Machine-learning estimates, not calculations

{"compound": "alpha-quartz SiO2", "space_group": "P3221", "system": "Hf on Si's site next to interstitial C", "method": "estimated HSE06", "remark": "shallow levels aren't counted", "(2+/+) thermodynamic transition level above the valence band edge [eV]": 2.09}